Estimated by a model fitted to DFT

Formula  Space group  System  Theory  Remark  Result
β-Si3N4  P63/m  C on Si's site next to Na on Si's site  estimated HSE06  -  binding energy Eb for neutral pair from neutral constituents (positive = bound) 1.95 eV
cubic Y2O3  #206  Y-site Zn neighboring O-site Te (ZnY–TeO)  estimated HSE06  shallow levels aren't counted  transition level (3−/−) above Ev 5.36 eV
Si-I  -  native Si interstitial neighboring a Cu interstitial defect (Si_i–Cu_i)  surrogate HSE06  shallow levels aren't counted  double donor level (+/2+) above Ev 0.12 eV
CaF2 (calcium fluoride)  #225  Ca-site Lu neighboring Ca-site B (LuCa–BCa)  ML-HSE06  -  binding energy Eb for Fermi level in the middle of the gap (positive = bound) 0.01 eV